Crystal  Functional  Remark  n-type Schottky barrier height [eV]
YC₂–AlN(0001̄) interface  ML-r²SCAN with HSE06 band edges  this method failed a lab check  2.65